Estimates, from a fitted model

# ML-estimated work function [eV]; ML-estimated volume per atom [Å³]; ML-estimated room-temperature thermal conductivity [W/(m K)]; ML-estimated compression modulus [GPa]
Na2KBr3 | 4.0, 29.7, 1.75, 18.4
Mo0.97H0.03 | 4.5, 15.18, 130, 266
SnSe0.76S1.24 | 5.1, 24.0, 4.06, 31.8
Al13Au4 | 4.4, 16.96, 47.1, 105
AgBi0.72In0.28Te2 | 5.1, 29.2, 0.402, 45.3
La0.36Ca0.64B6 | 2.7, 9.88, 30.9, 172
Cs2GeBr6 | 5.3, 34.2, 0.53, 11.7
NTe2 | 4.8, 24.3, 2.55, 25.8
TlBi0.2Sb0.8Te2 | 4.8, 32.9, 0.78, 34.8
Li2ZnS2 | 4.7, 16.96, 3.92, 51
Ag3Li3P6C2S16 | 5.2, 20.8, 0.88, 21.3
Ce0.75Ca0.25 | 2.9, 38.0, 9.8, 18.5
Bi2ZnO4 | 5.1, 15.52, 1.60, 57
Lu0.97Fe0.03CuS2 | 4.7, 20.1, 1.78, 80
La0.75Gd0.25 | 3.2, 35.7, 8.8, 29.0
Ba0.9016Ca0.0184Fe4Sb12.04 | 4.4, 23.0, 1.96, 90
Er5Si7 | 3.9, 19.38, 13.3, 96
Co2ZnB2O7 | 5.6, 8.85, 6.0, 186
B33Br20 | 4.7, 17.90, 11.2, 24.1
Ba3Sr2AlBiTe8 | 4.4, 36.0, 0.400, 30.1
TlBi0.7Sb0.3Te2 | 4.8, 33.4, 0.79, 35.8
BiS0.02Te0.98Br | 5.4, 34.0, 0.66, 22.4
SnAs2S6 | 5.1, 23.7, 2.24, 18.9
Na1.4Cs0.6HgF4 | 5.0, 16.46, 1.07, 40.6